formula; symmetry; theory; result
GdPS₄; I4₁/acd; ML-DFT (r2SCAN); phonon free energy at 200 K 26.5 meV/atom
GeIrTe; P2₁/c; ML-hybrid DFT (HSE06); predicted SOC-corrected band gap 1.13 eV